crystal, space group, functional, ΔE_f [eV atom⁻¹]
La₁₂Al₉Cu₃Ag₄, Imm2, ML-r2SCAN meta-GGA, -0.4
Mg₄Ti₆O₄N₅, Cmmm, ML-r2SCAN meta-GGA, -2.2
CaCo₄As₂, P4₂/mnm, ML-r2SCAN meta-GGA, -0.3
Si₃Sn₂Pt₃, Cmcm, ML-r2SCAN meta-GGA, -0.4